The (11-22) surface of Mg3Si2Se6 (P-31c) was studied in ML-r2SCAN, where its ionization potential (IP) equals 5.74 eV.
Zr(0001) on C(110) (diamond structure) was studied in ML-r²SCAN+rVV10 (remark: this method failed a lab check), where its W_sep equals 5.60 J m-2.